Estimates for ideal, clean interfaces

Formula  Theory  Remark  Work of separation [J/m²]
AlAs(110) [F-43m]/K2SnCl6(110) [Fm-3m]  estimated r2SCAN+rVV10  -  0.33
Zr(10-11) [P6_3/mmc]/DyH2(110) [Fm-3m]  estimated r2SCAN+rVV10  -  2.21
Y2BiO2(101) [I4/mmm]/BaCl2(001) [Pnma]  estimated r2SCAN+rVV10  this method failed a lab check: work of separation  0.63
ZrS(001) [P4/nmm]/ScF3(100) [Pm-3m]  estimated r2SCAN+rVV10  this method failed a lab check: work of separation  0.64
Y2BiO2(101) [I4/mmm]/Cu2GeTe3(121) [Imm2]  estimated r2SCAN+rVV10  -  1.27
Ir(001) in contact with TaN-ended TaN(0001) (ε-TaN structure)  estimated r2SCAN+rVV10  this method has passed no lab check, and failed one on pairs that react  3.21
CuZn(110) in contact with MoSi2(101) (molybdenum disilicide type)  estimated r2SCAN+rVV10  this method has passed no lab check, and failed one on pairs that react  2.96
P-6m2 MoP(10-10) on Fm-3m TiC(100)  estimated r2SCAN+rVV10  -  1.78